Surrogate-model predictions

ML-predicted HSE06 run on alpha-quartz GeO2, substitutional Zn on the Ge site immediately neighbouring Ga at a site normally held by O finished: binding energy (positive if they attract) (between neutral defects) = 5.15 eV
estimated HSE06 run on monoclinic HfO2, single N atom replacing O adjacent to a single N interstitial (remark: shallow levels aren't counted) finished: E(-2/-4) − E_VBM = 4 eV
estimated HSE06 run on 2H-MoS2, nearest-neighbour pair of substitutional Zr on the Mo site and one P atom in place of a host S atom finished: binding energy (positive if they attract) (P_S(-1) + Zr_Mo(-2) + h⁺ → P_S–Zr_Mo(-2)) = -0.34 eV
ML-predicted HSE06 run on diamond-cubic Ge (space group Fd-3m), complex of a single Cu atom replacing Ge and F substituting for Ge at nearest-neighbour separation finished: pair binding energy (Cu_Ge(-1) + F_Ge(+1) → Cu_Ge–F_Ge(0)) = 2.51 eV
estimated HSE06 run on InGaAs2, interstitial Ti in the +4 charge state, ordered zinc-blende finished: migration energy = 1.56 eV
ML-predicted HSE06 run on ZnSe, +1 state of interstitial F atoms, zinc-blende finished: long-range migration barrier = 1.53 eV
estimated HSE06 run on crystalline InGaZnO4, with Ga and Zn ordered in rows, 1NN complex of Ca on the In sublattice with the As-on-Zn substitution finished: binding energy (positive if they attract) (As_Zn(+1) + Ca_In(-1) → As_Zn–Ca_In(0)) = 0.44 eV
surrogate HSE06 run on hexagonal GaN, substitutional S on the N site with an interstitial Be atom as its nearest neighbour finished: complex binding energy, S_N(+1) + Be_i(+2) + 2 e⁻ → S_N–Be_i(+1) = -0.38 eV